Nb4ZnC2Pb (P-6m2) by ML-DFT-r2SCAN -> λ at the reflectance dip 479 nm
CaScCu2Ga2 (P-3m1) by ML-DFT-r2SCAN -> λ at the reflectance dip 459 nm
Y6Ru5Zn (Immm) by ML-DFT-r2SCAN -> λ at the reflectance dip 423 nm
SrCaGa6Ru2 (I-43m) by ML-DFT-r2SCAN -> λ at the reflectance dip 553 nm
LaV3B2 (P6/mmm) by ML-DFT-r2SCAN -> λ at the reflectance dip 486 nm
Ca4La3ZrAl10Au6 (R-3m) by ML-DFT-r2SCAN -> λ at the reflectance dip 514 nm
Y2HfN3 (Immm) by ML-DFT-r2SCAN -> λ at the reflectance dip 549 nm
MnNiSn (P6_3/mmc) by ML-DFT-r2SCAN -> λ at the reflectance dip 453 nm